Task: estimate the ML-DFT-HSE06 result for SrSn4O9 [No. 13].
Answer: electronic permittivity 3.6

Task: estimate the ML-DFT-r2SCAN result for CsAlF4 [P-1].
Answer: electronic permittivity 2.0

Task: estimate the ML-DFT-HSE06 result for Na2B2S7 [No. 15].
Answer: electronic permittivity 4.1

Task: estimate the ML-DFT-HSE06 result for Na2PtF6 [No. 136].
Answer: electronic permittivity 2.1

Q: What does ML-DFT-r2SCAN give for Ba8In8O19 [No. 8]?
A: The electronic permittivity by r2SCAN is 4.3.

Task: estimate the ML-DFT-r2SCAN result for C11H24N2O4 [No. 1].
Answer: electronic permittivity by r2SCAN 2.3

Task: estimate the ML-DFT-HSE06 result for LiCoAlF6 [No. 102].
Answer: electronic permittivity 2.1

Task: estimate the ML-DFT-HSE06 result for DyAl3C3 [No. 187].
Answer: electronic permittivity 10

Q: What does ML-DFT-r2SCAN give for Na3Mg2NpS6 [No. 164]?
A: The electronic permittivity by r2SCAN is 5.2.

Task: estimate the ML-DFT-r2SCAN result for KMoO3F [C2/m].
Answer: electronic permittivity 2.7

Task: estimate the ML-DFT-r2SCAN result for Y3InO6 [No. 148].
Answer: electronic permittivity 3.8

Task: estimate the ML-DFT-HSE06 result for Ca(OH)Cl [Pnc2].
Answer: electronic permittivity 2.7

Task: estimate the ML-r²SCAN and r²SCAN+rVV10 result for Sb2S3 [No. 12].
Answer: electronic permittivity 10

Q: What does ML-DFT-HSE06 give for BaGe4O9 [P321]?
A: The electronic permittivity is 3.1.

Q: What does ML-DFT-HSE06 give for Ti2HfO6 [No. 5]?
A: The electronic permittivity is 4.8.

Task: estimate the ML-DFT-r2SCAN result for Ga5Si2As5Te4 [No. 21].
Answer: electronic permittivity by r2SCAN 11

Q: What does ML-HSE06, on the structure from r²SCAN+U give for Ca3SrMgO5 [No. 129]?
A: The electronic permittivity is 3.3.

Q: What does ML-DFT-r2SCAN give for Sr5CdIr4O18 [C2]?
A: The electronic permittivity by r2SCAN is 5.9.

Task: estimate the ML-DFT-r2SCAN result for Ca2Y2Sc2ZrTiO12 [No. 7].
Answer: electronic permittivity 4.5

Task: estimate the ML-DFT-r2SCAN result for CPN3 [No. 22].
Answer: electronic permittivity by r2SCAN 3.2

Task: estimate the ML-r²SCANh result for SrZr5O11 [No. 14].
Answer: electronic permittivity 4.1

Q: What does ML-DFT-HSE06 give for Ag2AlBSe4 [I-4]?
A: The electronic permittivity is 6.6.

Q: What does ML-DFT-HSE06 give for Li4Fe2Si3O10 [No. 15]?
A: The electronic permittivity is 2.8.

Q: What does ML-DFT-r2SCAN give for Lu2SiO5 [No. 15]?
A: The electronic permittivity is 3.3.